Estimates only: a machine-learned model predicted what each named method would give, and no value below is a calculation or measurement. Some random noise has been added.

Question: For Cu2O with one Cl atom in place of a host O atom sitting right next to the Hf interstitial, what is the defect-pair binding energy (all species neutral, positive for attraction) in ML-predicted HSE06? Answer: about 0.1 eV.
The ML-predicted HSE06 number for the neutral complex binding energy of a pair of adjacent defects in ZnTe comprising substitutional S on the Te site and one vanadium atom in an interstitial position is 0.4 eV.
Within ML-predicted HSE06, the neutral-state binding energy for the nearest-neighbour configuration of a single Nb interstitial and the Ta_i defect in GaP (F-43m) comes to 1.45 eV.
For the binding energy (drop in energy from two distant neutral defects to one neutral pair) for the Pt interstitial with a single As atom replacing O as its nearest neighbour in Si2N2O, the ML-predicted HSE06 value is 4.5 eV.
With the ML-predicted HSE06 functional, the pairing energy (isolated neutral defects minus neutral pair, positive if bound) for the C_i defect and an interstitial Zn atom in adjacent positions in the InP lattice works out to 2.09 eV.
ML-predicted HSE06 puts the pair stabilization energy (energy saved by combining two neutral defects into a neutral complex) for a defect pair in zinc-blende InP with Au occupying one In site next to Sr at a site normally held by In at 0.3 eV.
The ML-predicted HSE06 value of the neutral-pair binding energy (positive when the pair is more stable than its separate neutral parts) for the W-on-Sn substitution and S substituting for O in adjacent positions in the SnO lattice is 0.19 eV.
Our ML-predicted HSE06 estimate of the binding energy (separated minus paired, all defects neutral) for an extra Zr atom between lattice sites directly beside Ca substituting for Ti in TiO2 (I41/amd) is about 5.1 eV.
For the pairing energy (isolated neutral defects minus neutral pair, positive if bound) of the nearest-neighbour configuration of the Au interstitial and Y substituting for Ga in β-Ga2O3, ML-predicted HSE06 yields -0.3 eV.
For a single P atom replacing O and Nb at an interstitial site on neighbouring sites in hafnon, HfSiO4 (remark: all defects neutral), the pair binding energy at the ML-predicted HSE06 level of theory is 5.8 eV.
We report the ML-predicted HSE06 neutral-pair binding energy for interstitial Ti in the first coordination shell of Na on the Si sublattice in Si3N4 as 10.3 eV.
The ML-predicted HSE06 pair binding strength (energy by which the neutral pair lies below its separate neutral constituents) for a defect pair in anatase TiO2 with the Hf_i defect next to an extra Ta atom between lattice sites is about -0.6 eV.
The ML-predicted HSE06 number for the neutral complex binding energy of the P_O substitutional defect as a nearest neighbour of substitutional Sc on the Ga site in β-Ga2O3 is about -1.03 eV.
System: a defect pair in monolayer WSe2 with substitutional O on the Se site next to a single Ru atom replacing W; functional: ML-predicted HSE06; neutral-state binding energy: 0.3 eV.
With ML-predicted HSE06, the defect binding energy (pair and separate parts all uncharged, positive means bound) for a pair of adjacent defects in rhombohedral LaAlO3 comprising one F atom in place of a host O atom and an extra Cl atom between lattice sites is about 4.1 eV.
[ML-predicted HSE06] The association energy (energy released on pairing, with all species neutral) for the Te-on-C substitution in the first coordination shell of interstitial Sc in 4H-SiC is -0.3 eV.
